Surrogate-model predictions

film of CuPd(110) on Co2Si-type Ni2Si(210)
functional: ML-r2SCAN+rVV10
remark: this method has passed no lab check, and failed one on pairs that react
work of separation (WoS): 3.8 J m⁻²